Formula & Symmetry & Case & Method & Remark & Result \\
\hline
amorphous Sr46Si24Hf16Ti14 oxide & - & - & ML-r2SCAN+rVV10 & a learned potential made the glass & mass density 4.69 g/cc \\
hexagonal V4GeBeC2 & P-6m2 & - & ML-r2SCAN meta-GGA & - & free-carrier plasma frequency 3.42 eV \\
cubic Si11As4 & F-43m & V_As, at the allowed chemical potentials that minimize its formation energy & ML-r2SCAN with HSE06 band edges & further charges may be stable & formation energy for E_F in the middle of the band gap 3.18 eV \\
InxGa1−xAs (x = 0.8125)/AlAs1−xSbx (x = 0.125) heterojunction, (001) orientation, at the in-plane lattice constant of GaAs & - & - & ML-HSE06 with spin–orbit coupling & this method failed a lab check & conduction band lineup (AlAs0.875Sb0.125 measured from In0.8125Ga0.1875As) 0.65 eV \\